# ML estimates for materials that may not exist (not simulated directly)

Calculations on Ba2MgCo4Ge3 (P21) with ML-r2SCAN yield an ε2^inter(0.5 eV) of 43.1.
With ML-r2SCAN, we obtain for Ca1 Hf1 Mn3 Pt5 (Pmc21, no. 26) an ε2^inter(1.25 eV) of 33.1.